Values estimated by a neural network for known or invented materials (not first-principles results):

Sr2PtSi2 [C2/m, monoclinic] by ML-r²SCAN (remark: probably metallic, and in good metals electrons carry most of the heat) => minimum lattice thermal conductivity 0.561 W/m·K
TiAl6Mo5 [Cmmm, orthorhombic] by ML-r²SCAN (remark: probably metallic, and in good metals electrons carry most of the heat) => minimum lattice thermal conductivity 1.21 W/m·K
Tl2SnSe3 [P-1, triclinic] by ML-r²SCAN+rVV10 => minimum lattice thermal conductivity 0.251 W/m·K
RbCa2Br5 [Immm] by ML-r²SCAN+rVV10 => minimum lattice thermal conductivity 0.364 W/m·K
Er2Bi6Sb6Pd15 [C2/m, monoclinic] by ML-r²SCAN (remark: probably metallic, and in good metals electrons carry most of the heat) => minimum lattice thermal conductivity 0.496 W/m·K
C9H6O8Pb2 [P-1, triclinic] by ML-r²SCAN+rVV10 => minimum lattice thermal conductivity 0.792 W/m·K
YPd2CP2N6 [C2/m] by ML-r²SCAN+U => minimum lattice thermal conductivity 1.41 W/m·K
Ba2MgSe3O12 [R-3m] by ML-r²SCAN => minimum lattice thermal conductivity 1.03 W/m·K
LaAg2ScO4 [P-3m1, trigonal] by ML-r²SCAN => minimum lattice thermal conductivity 0.768 W/m·K
Ca3La2ScNi12 [P-1, triclinic] by ML-r²SCAN (remark: probably metallic, and in good metals electrons carry most of the heat) => minimum lattice thermal conductivity 0.84 W/m·K
Ni2Cr3Te6 [P4mm, tetragonal] by ML-r²SCAN (remark: probably metallic, and in good metals electrons carry most of the heat) => minimum lattice thermal conductivity 0.458 W/m·K
RhNi4Zn4 [I4/mmm] by ML-r²SCAN (remark: probably metallic, and in good metals electrons carry most of the heat) => minimum lattice thermal conductivity 1.13 W/m·K
MgZn(SO3)2 [P2_1/c, monoclinic] by ML-r²SCAN => minimum lattice thermal conductivity 1.33 W/m·K
KAgSnTe2 [Pnma] by ML-r²SCAN+rVV10 => minimum lattice thermal conductivity 0.326 W/m·K
Zr3B2N2 [R3m, rhombohedral] by ML-r²SCAN (remark: probably metallic, and in good metals electrons carry most of the heat) => minimum lattice thermal conductivity 2.10 W/m·K
Ti5Fe4Au6 [Pmn2_1, orthorhombic] by ML-r²SCAN+rVV10 (remark: probably metallic, and in good metals electrons carry most of the heat) => minimum lattice thermal conductivity 0.752 W/m·K
CaInGe [C2/m, monoclinic] by ML-r²SCAN (remark: probably metallic, and in good metals electrons carry most of the heat) => minimum lattice thermal conductivity 0.525 W/m·K
Sc2Pd3Zn2 [C2/m, monoclinic] by ML-r²SCAN (remark: probably metallic, and in good metals electrons carry most of the heat) => minimum lattice thermal conductivity 0.755 W/m·K
Ti4Fe3Zn [Pmmm, orthorhombic] by ML-r²SCAN (remark: probably metallic, and in good metals electrons carry most of the heat) => minimum lattice thermal conductivity 1.17 W/m·K
NiTi(SO4)3 [R3c] by ML-r²SCAN => minimum lattice thermal conductivity 1.34 W/m·K
Be2Cu2CrF12 [P-1, triclinic] by ML-r²SCAN+U => minimum lattice thermal conductivity 1.22 W/m·K
Y2Co3AlGe4 [P-4m2, tetragonal] by ML-r²SCAN (remark: probably metallic, and in good metals electrons carry most of the heat) => minimum lattice thermal conductivity 0.96 W/m·K
Ca8YSc3Cu8 [Pmmm, orthorhombic] by ML-r²SCAN (remark: probably metallic, and in good metals electrons carry most of the heat) => minimum lattice thermal conductivity 0.583 W/m·K
MgMoO4 [P-4, tetragonal] by ML-r²SCAN => minimum lattice thermal conductivity 0.626 W/m·K